Neural-network predictions for possibly hypothetical materials (not first-principles results):

[ML-r2SCAN+rVV10] (111)-oriented triclinic MgGa₃Cu₃Te₄S₃ surface (#2), from the bulk band edges: ionization potential = 5.0 eV
[ML-r2SCAN+rVV10] (123)-oriented orthorhombic HfTi₂C₂ surface (#71): vacuum work function = 3.8 eV
[ML-hybrid DFT (HSE06)] (110)-oriented orthorhombic Lu₂NiO₄ surface (#62), from the bulk band edges: ionization potential = 6.1 eV
[ML-r2SCAN+rVV10 with HSE06 band edges] single-layer GaS/Cr (110) (remark: this method failed a lab check): ΦBn = 0.9 eV
[ML-r2SCAN+rVV10 with HSE06 band edges] Ag(001) on YAlO3(100) (orthorhombic perovskite structure): ΦBn = 3.3 eV
[ML-DFT (r2SCAN)] rhombohedral Rh₂Co₃ (#166): shear modulus μ = 111 GPa
[ML-DFT (r2SCAN)] orthorhombic AgNbSe₃ (#62): E_f = -0.6 eV per atom
[ML-r2SCAN+rVV10] CuZn (110) on quartz-structured SiO₂ (0001) (remark: this method failed a lab check): reversible work per unit area to separate the interface into two free surfaces = 0.3 J m⁻²
[ML-DFT (r2SCAN)] tetragonal Li₂PdSb (#123): ħω_p = 6.8 eV
[ML-r2SCAN+rVV10] single-layer BiOCl/Al (100): Wad (unrelaxed) = 0.2 J m⁻²
[ML-r2SCAN with HSE06 band edges] film of ScRu on AlGaN₂ (0001̄) (remark: this method failed a lab check): ΦBn = 1.6 eV
[ML-r2SCAN+rVV10] orthorhombic Y₂BiO₃F₃ (#62) (remark: without LO-TO splitting): top zone-centre optical mode = 607 cm-1
[ML-DFT (r2SCAN)] rhombohedral SrNi₂As (#166): ħω_p = 4.7 eV
[ML-DFT (r2SCAN)] film of ScPd on 6H-SiC (0001̄): interface energy per unit area = 1.5 J m⁻²
[ML-r2SCAN+rVV10] P-6m2 WC(10-10) on Fm-3m BaSe(100) (remark: this method failed a lab check): work per unit area to separate the interface into two free surfaces = 0.8 J m⁻²
[ML-DFT (r2SCAN)] orthorhombic Ag₆AuSc (#25): shear modulus μ = 31 GPa